1. Fr2SbCl5 in Pnma, (010) surface, from the bulk band edges: ML-r2SCAN+rVV10 ionization potential (IP) 5.79 eV
2. Cu2ZrO4 in P4122: ML-DFT-r2SCAN ε∞ 5.93
3. amorphous SiO2/HfO2 interface modified by an oxide layer of 75 at.% La and 25 at.% Sn on a cation basis: ML-DFT-r2SCAN (remark: a learned potential made the glass; this method failed a lab check; the HfO2 is largely crystalline) threshold-voltage change (ΔVTH) -0.525 V
4. melt-quenched amorphous Si0.7Sr0.3O1.7: ML-r2SCAN+rVV10 (remark: a learned potential made the glass) gravimetric density 3.06 g/cm³
5. melt-quenched amorphous hafnium aluminum oxynitride (Al/(Hf+Al) = 0.14, N/(N+O) = 0.52): ML-DFT-r2SCAN (remark: a learned potential made the glass) static dielectric constant 23.3
6. R-3m LaCuO2(01-12) with a P-6m2 WC(10-10) overlayer: ML-r2SCAN+rVV10 with HSE06 band edges (remark: this method failed a lab check) electron barrier height 2.27 eV
7. AgGeAsSe3 in Cc, monoclinic: ML-DFT-HSE06 estimated E_gap 1.50 eV
8. amorphous Zr52Ti48 oxide: ML-r2SCAN+rVV10 (remark: a learned potential made the glass) gravimetric density 4.80 g/cm³